* tetragonal YAl2Si6Pt12 in P4/mmm, No. 123: ML-r2SCAN Debye temperature 308 K